These calculated values have been blurred a little, so none is exact

approximate HSE06 run on polar orthorhombic HfO2, Ta_Hf substitution beside silicon at a hafnium site finished: +2/+1 level below the conduction band minimum = 5.45 eV